ScZr14Nb(001) surface (space group Amm2) | ML-r²SCAN | surface formation energy: 1.7 J m⁻²
C15H12N2O2 (space group Cc), Vac_O | ML-HSE (remark: further charges may be stable) | (+/0) thermodynamic transition level above the valence band edge: 0.4 eV
MnGe2 (space group Pnnm) | ML-r²SCAN | average linear thermal expansion coefficient at room temperature: 17 10⁻⁶/K
a-ZrO2/crystalline CuPt interface | ML-r²SCAN (remark: a learned potential made the glass) | unrelaxed work of adhesion: 1.2 J m⁻²
Sr4AgAuO6 (space group Cmcm), F_O | ML-r²SCAN with HSE06 band edges (remark: further charges may be stable) | (+/0) thermodynamic transition level above the valence band edge: 1.7 eV
ordered ZrTe1.5Se0.5 (space group P-3m1) | ML-r²SCAN+rVV10 | shear modulus μ: 20 GPa
Sr3Ca3SbPd5 (space group Immm) | ML-r²SCAN | enthalpy of formation: -0.7 eV atom⁻¹
a-Al2O3/largely disordered Cd interface, with 7 O/nm² at the interface | ML-r²SCAN (remark: a learned potential made the glass) | unrelaxed work of adhesion: 3.0 J m⁻²
Nd3Lu3Fe2O12 (space group P4_2/mbc) | ML-r²SCAN+U (remark: without LO-TO splitting) | top zone-centre optical mode: 700 cm^-1
KB4C2N3 (space group Cmcm) | ML-r²SCAN | high-frequency dielectric constant ε∞: 4.7
K6OI4 (space group R-3c) | ML-HSE | high-frequency dielectric constant ε∞: 2.8
GaAs(110) contacted by Fe3Si | ML-r²SCAN with HSE06 band edges (remark: this method failed a lab check) | n-type SBH: 0.5 eV